Estimated by a model fitted to DFT

HfO2 in P21/c, Co migration by the interstitial mechanism, monoclinic, charge +3 / ML-DFT (r2SCAN) / migration barrier 3.76 eV